Machine-learning estimates for materials that may not exist (not first-principles results)

Formula & Space group & System & Functional & Result \\
\hline
Li2NiS2O8 & P-1 & at 300 K & ML-r2SCAN+U & monoisotopic lattice thermal conductivity 4.2 W/m·K \\
orthorhombic Ba$_{5}$Sn$_{2}$O$_{8}$(SO$_{4}$) & Pnma, No. 62 & 300 K & ML-r2SCAN & monoisotopic lattice thermal conductivity 0.81 W/m·K \\
BeZn2CdSn2S6 & Cm & at 300 K & ML-r2SCAN & monoisotopic lattice thermal conductivity 2.66 W/m·K \\
Bi4NbO8Br & Pbcn & - & ML-r2SCAN & Tr(κ$_{L}$)/3 of the isotopically pure material at room temperature (BTE, r2SCAN functional) 1.61 W/m·K \\
AgCrSe2 & R-3m & - & ML-r2SCAN & Tr(κ$_{L}$)/3 of the isotopically pure material at room temperature (BTE, r2SCAN functional) 2.96 W/m·K \\
orthorhombic CsFeBP$_{3}$O$_{11}$ & Pnma, No. 62 & 300 K & ML-r2SCAN+U & monoisotopic lattice thermal conductivity 1.87 W/m·K \\
trigonal Sr$_{3}$Ga$_{2}$Ti$_{4}$O$_{14}$ & P321, No. 150 & temperature: 300 & ML-r2SCAN & Tr(κ$_{L}$)/3 of the isotopically pure material at room temperature (BTE, r2SCAN functional) 2.16 W/m·K \\
monoclinic Na$_{2}$HgB$_{2}$O$_{5}$ & C2/c, No. 15 & 300 K & ML-r2SCAN & monoisotopic lattice thermal conductivity 1.71 W/m·K \\
orthorhombic Ba$_{2}$YInTe$_{5}$ & Cmc2$_{1}$, No. 36 & - & ML-r2SCAN & Tr(κ$_{L}$)/3 of the isotopically pure material at room temperature (BTE, r2SCAN functional) 1.15 W/m·K \\
orthorhombic SnSi$_{5}$ & Imm2, No. 44 & - & ML-r2SCAN+rVV10 & Tr(κ$_{L}$)/3 of the isotopically pure material at room temperature (BTE, r2SCAN functional) 39 W/m·K \\
orthorhombic Gd$_{2}$Mo$_{3}$O$_{12}$ & Cmmm, No. 65 & 300 K & ML-r2SCAN+U & monoisotopic lattice thermal conductivity 1.27 W/m·K \\
monoclinic Ac$_{2}$OSe$_{2}$ & C2/m, No. 12 & - & ML-r2SCAN+rVV10 & Tr(κ$_{L}$)/3 of the isotopically pure material at room temperature (BTE, r2SCAN functional) 2.67 W/m·K \\
tetragonal Ta$_{9}$VO$_{25}$ & I$\bar{4}$, No. 82 & 300 K & ML-r2SCAN+U & monoisotopic lattice thermal conductivity 3.3 W/m·K \\
monoclinic InSiBAs$_{4}$S$_{11}$ & P2$_{1}$/c, No. 14 & - & ML-r2SCAN & Tr(κ$_{L}$)/3 of the isotopically pure material at room temperature (BTE, r2SCAN functional) 0.84 W/m·K \\
Se4O4 & P1 & at 300 K & ML-r2SCAN+rVV10 & monoisotopic lattice thermal conductivity 1.29 W/m·K \\
Mn3Zn2Mo3O14 & I41/a & - & ML-r2SCAN & Tr(κ$_{L}$)/3 of the isotopically pure material at room temperature (BTE, r2SCAN functional) 1.23 W/m·K \\
NdSeF & P4/nmm & at 300 K & ML-r2SCAN & monoisotopic lattice thermal conductivity 4.8 W/m·K \\
CaScH5 & P21/c & at 300 K & ML-r2SCAN & monoisotopic lattice thermal conductivity 7.2 W/m·K \\
cubic Zn$_{4}$TeSe$_{3}$ & P$\bar{4}$3m, No. 215 & 300 K & ML-r2SCAN+rVV10 & monoisotopic lattice thermal conductivity 14.4 W/m·K \\
monoclinic SnIrTe & P2$_{1}$, No. 4 & temperature: 300 & ML-r2SCAN & Tr(κ$_{L}$)/3 of the isotopically pure material at room temperature (BTE, r2SCAN functional) 12.0 W/m·K \\
NaCuHfS3 & Cmcm & temperature: 300 & ML-r2SCAN & Tr(κ$_{L}$)/3 of the isotopically pure material at room temperature (BTE, r2SCAN functional) 2.11 W/m·K \\
tetragonal TlAgSO$_{4}$ & P$\bar{4}$, No. 81 & - & ML-r2SCAN & Tr(κ$_{L}$)/3 of the isotopically pure material at room temperature (BTE, r2SCAN functional) 0.50 W/m·K \\
rhombohedral BiAlO$_{3}$ & R3c, No. 161 & - & ML-r2SCAN & Tr(κ$_{L}$)/3 of the isotopically pure material at room temperature (BTE, r2SCAN functional) 5.1 W/m·K \\
tetragonal Zn$_{2}$SbBr & I$\bar{4}$2d, No. 122 & temperature: 300 & ML-r2SCAN+rVV10 & Tr(κ$_{L}$)/3 of the isotopically pure material at room temperature (BTE, r2SCAN functional) 0.80 W/m·K \\